Machine-learning estimates, not calculations

Task: estimate the ML-estimated HSE result for Ge on Zn's site next to Si on Zn's site in zinc-blende ZnSe [F-43m] (remark: shallow levels aren't counted).
Answer: transition level below conduction band (+2/0) 0.39 eV

Task: estimate the estimated HSE result for the Si_{C}-Cr_{i} complex in diamond (carbon) (remark: shallow levels aren't counted).
Answer: transition level below conduction band (+1/0) 1.65 eV

Task: estimate the ML-estimated HSE result for the Mg_{Si}-Sr_{Si} complex in α-quartz silicon dioxide [P3_221, no. 154] (remark: shallow levels aren't counted).
Answer: transition level below conduction band (0/-1) 4.73 eV

Task: estimate the estimated HSE result for the Pd_{Si}-Zn_{Si} complex in diamond cubic silicon (remark: shallow levels aren't counted).
Answer: transition level below conduction band (0/-1) 0.21 eV

Q: What does ML-estimated HSE give for the Cu_{Ga}-Na_{i} complex in ZB gallium(III) arsenide (remark: shallow levels aren't counted)?
A: The transition level below conduction band (0/-1) is 1.19 eV.

Q: What does ML-predicted HSE give for the Ag_{Hf}-W_{Hf} complex in monoclinic hafnium dioxide [P2_1/c, no. 14] (remark: shallow levels aren't counted)?
A: The transition level below conduction band (+1/0) is 4.49 eV.

Task: estimate the ML-predicted HSE result for the C_{Ti}-Cu_{Ti} complex in anatase titania [I4_1/amd, no. 141] (remark: shallow levels aren't counted).
Answer: transition level below conduction band (+2/+1) 3.09 eV

Task: estimate the ML-predicted HSE result for the F_{S}-Mn_{i} complex in tungstenite (tungsten disulphide) [P6_3/mmc, no. 194] (remark: shallow levels aren't counted).
Answer: transition level below conduction band (+2/+1) 1.23 eV

Q: What does ML-HSE give for the Al_{N}-In_{Al} complex in w-aluminum nitride (remark: shallow levels aren't counted)?
A: The transition level below conduction band (+3/+2) is 3.7 eV.

Q: What does surrogate HSE give for Ga on C's site next to a vacancy of Si in 4H-SiC [P63mc] (remark: shallow levels aren't counted)?
A: The transition level below conduction band (+1/0) is 2.12 eV.

Q: What does surrogate HSE give for the K_{Ga}-H_{i} complex in wurtzite gallium(III) nitride [P6_3mc, no. 186] (remark: shallow levels aren't counted)?
A: The transition level below conduction band (0/-1) is 2.28 eV.

Q: What does ML-predicted HSE give for the F_{O}-Re_{Al} complex in theta-aluminium oxide (remark: shallow levels aren't counted)?
A: The transition level below conduction band (+1/0) is 1.95 eV.

Task: estimate the ML-estimated HSE result for the I_{N}-H_{i} complex in h-boron nitride [P6_3/mmc, no. 194] (remark: shallow levels aren't counted).
Answer: transition level below conduction band (+3/+1) 4.97 eV

Task: estimate the surrogate HSE result for Ba on Zr's site next to Hf on Zr's site in monoclinic ZrO2 [P21/c] (remark: shallow levels aren't counted).
Answer: transition level below conduction band (+1/0) 4.55 eV

Task: estimate the estimated HSE result for the v_{Ge}-Cr_{i} complex in diamond-cubic germanium [Fd-3m, no. 227] (remark: shallow levels aren't counted).
Answer: transition level below conduction band (0/-1) 0.57 eV

Task: estimate the surrogate HSE result for Cd on Si's site next to Mg on Si's site in Si2N2O [Cmc21] (remark: shallow levels aren't counted).
Answer: transition level below conduction band (-2/-3) 3.67 eV

Task: estimate the surrogate HSE result for the Cr_{i}-Cu_{i} complex in alpha-stannous oxide (remark: shallow levels aren't counted).
Answer: transition level below conduction band (+3/+2) 0.38 eV

Q: What does ML-predicted HSE give for Si on Zn's site next to interstitial C in wurtzite ZnO [P63mc] (remark: shallow levels aren't counted)?
A: The transition level below conduction band (+4/+3) is 2.26 eV.

Q: What does surrogate HSE give for Cd on Hf's site next to a vacancy of Si in HfSiO4 [I41/amd] (remark: shallow levels aren't counted)?
A: The transition level below conduction band (-2/-3) is 4.26 eV.

Q: What does ML-HSE give for the Cd_{Ga}-Mn_{i} complex in IGZO [P2/m, no. 10] (ordered alloy structure) (remark: shallow levels aren't counted)?
A: The transition level below conduction band (+1/0) is 0.38 eV.

Q: What does ML-predicted HSE give for Re on Ga's site next to a vacancy of Ga in beta-Ga2O3 [C2/m] (remark: shallow levels aren't counted)?
A: The transition level below conduction band (+3/+2) is 3.82 eV.

Q: What does ML-HSE give for Al on Sc's site next to a vacancy of Sc in cubic Sc2O3 [Ia-3] (remark: shallow levels aren't counted)?
A: The transition level below conduction band (+1/0) is 4.66 eV.

Q: What does estimated HSE give for B on Ga's site next to interstitial N in CuAu-I ordered InGaAs2 [P-4m2] (an ordered alloy) (remark: shallow levels aren't counted)?
A: The transition level below conduction band (+1/0) is 0.4 eV.

Task: estimate the surrogate HSE result for the Br_{Te}-Li_{i} complex in cubic cadmium telluride (remark: shallow levels aren't counted).
Answer: transition level below conduction band (+2/0) 0.1 eV